Estimates for ideal, clean interfaces

Mo₃Ga(111) [Pm3̄n]/ThNi₂(0001) [P6/mmm] by ML-r2SCAN+rVV10 → ideal work of separation 5.16 J/m²
SiO₂(101̄0) [P3₂21]/RuGa₂(010) [Fddd] by ML-r2SCAN+rVV10 → ideal work of separation 2.11 J/m²
Th(100) [Fm3̄m]/Mo₅Ge₃(100) [I4/mcm] by ML-r2SCAN+rVV10 → ideal work of separation 2.89 J/m²
P63/m Nb3Te4(10-10) on Pm-3m TmTl(110) by ML-r2SCAN+rVV10 → ideal work of separation 1.65 J/m²
Nb₄AlC₃(0001) [P6₃/mmc]/Ba₃Nb₂O₈(0001) [R3̄m] by ML-r2SCAN+rVV10 (remark: this method failed a lab check: work of separation) → ideal work of separation 1.17 J/m²
C2/m Al2O3(100) on Ibam SiS2(110) by ML-r2SCAN+rVV10 → ideal work of separation 0.22 J/m²
Sn(110) [I4₁/amd]/TaMoN(001) [P4/nmm] by ML-r2SCAN+rVV10 → ideal work of separation 1.36 J/m²
NdSb(100) [Fm3̄m]/TiRu(111) [Pm3̄m] by ML-r2SCAN+rVV10 → ideal work of separation 2.61 J/m²
P-3m1 Ni2In3(01-11) on F-43m SiC(100) by ML-r2SCAN+rVV10 (remark: this method failed a lab check: work of separation) → ideal work of separation 3.41 J/m²
CuAu(101) on C(0001) (graphite structure) by ML-r2SCAN+rVV10 (remark: this method failed its lab check) → ideal work of separation 0.45 J/m²
Sr(111)/PtCoO₂(112̄0) (delafossite type) interface by ML-r2SCAN+rVV10 (remark: this method has passed no lab check, and failed one on pairs that react) → ideal work of separation 2.77 J/m²
ZrW₂(100) [Fd3̄m]/MgSiAs₂(001) [I4̄2d] by ML-r2SCAN+rVV10 (remark: this method failed a lab check: work of separation) → ideal work of separation 3.39 J/m²
Sr₂Nb₅O₉(001) [P4/mmm]/ZnAl₂Te₄(100) [I4̄] by ML-r2SCAN+rVV10 (remark: this method failed a lab check: work of separation) → ideal work of separation 0.68 J/m²
Pa(110) [I4/mmm]/NbN(101̄0) [P6̄m2] by ML-r2SCAN+rVV10 → ideal work of separation 4.32 J/m²
YB₆(111) [Pm3̄m]/Ba₃P₂O₈(0001) [R3̄m] by ML-r2SCAN+rVV10 (remark: this method failed a lab check: work of separation) → ideal work of separation 0.62 J/m²
ScGe(010) [Cmcm]/Sr₂Ta₂O₇(010) [Cmcm] by ML-r2SCAN+rVV10 (remark: this method failed a lab check: work of separation) → ideal work of separation 1.53 J/m²